Properties predicted by machine learning (not first-principles results)

When the junction between β-(InₓGa₁₋ₓ)₂O₃ (x = 0.125) and β-AlₓIn₁₋ₓGaO₃ (x = 0.5) on a (2̄01) β-Al₁.₂₅In₀.₅Ga₀.₂₅O₃ substrate is calculated with an ML model of a dielectric-dependent hybrid+SOC (remark: this method failed a lab check), the E_v(β-In₀.₂₅Ga₁.₇₅O₃) - E_v(β-Al₀.₅In₀.₅GaO₃) is -0.27 eV.

When Pb migration by the vacancy mechanism in EuPb3 (space group Pm-3m) (path: the easiest) is calculated with ML-r2SCAN on a learned potential's paths, the migration barrier is 0.42 eV.

When amorphous aluminum titanium strontium oxide (Al₀.₅Ti₀.₃₁Sr₀.₁₉O₁.₅₆) is calculated with ML-r2SCAN with HSE06's shift (remark: a learned potential made the glass; this method failed a lab check), the estimated optical band gap E_g from the Tauc plot is 4.61 eV.

When a bismuth-on-germanium substitution (Bi_Ge) in CdGeAsP (space group I2₁2₁2₁) is calculated with ML-HSE06 hybrid DFT (remark: further charges may be stable), the trap level E_t − E_v (0/-) is 1.01 eV.

We ran ML-r2SCAN+rVV10 and HSE06 on KFeSe2 (space group C2/c) and found that its static k value is 8.8.

When the RuSb/AlN(101̄0) contact is calculated with ML-r2SCAN meta-GGA, the areal energy density of the interface is 2.37 J/m2.

When HoYO₃(210) (space group Pnma) is calculated with ML-r2SCAN meta-GGA (remark: 4f levels left out), the VBM depth below vacuum is 5.87 eV.

We ran ML-r2SCAN+D4 on AlTiPoSe2Cl (space group P-3m1) and found that its bulk modulus B is 24.1 GPa.